Estimates for ideal, clean interfaces

At the ML-r2SCAN+rVV10 level, tetragonal ZrH2 (101) on top of hexagonal Nb2AlC (0001) shows a work of separation of 3.33 J/m².
According to ML-r2SCAN+rVV10, AgMg(110) on O-ended PtCoO2(0001) (delafossite structure) (remark: this method has passed no lab check, and failed one on pairs that react) has a work of separation of 3.86 J/m².
At the ML-r2SCAN+rVV10 level, Cmcm ScGe2(021) on Pnnm CrB4(100) shows a work of separation of 3.58 J/m².
According to ML-r2SCAN+rVV10, I41/amd MoB(001) on R-3m BaNiF6(10-10) (remark: this method failed a lab check: work of separation) has a work of separation of 1.5 J/m².
At the ML-r2SCAN+rVV10 level, hexagonal Ru (10-11) on top of monoclinic HfZrO4 (001) [ferroelectric hafnia (100)] (remark: this method failed a lab check: work of separation) shows a work of separation of 1.78 J/m².
At the ML-r2SCAN+rVV10 level, Pnma SrRuO3(100) on R-3m B6As(10-11) (remark: this method failed a lab check: work of separation) shows a work of separation of 2.26 J/m².
According to ML-r2SCAN+rVV10, cubic YZn (100) on top of tetragonal CuInTe2 (110) (remark: this method failed a lab check: work of separation) has a work of separation of 2.07 J/m².
At the ML-r2SCAN+rVV10 level, P63/mmc Mg(10-11) on Pm-3m PdCu3(110) shows a work of separation of 2.84 J/m².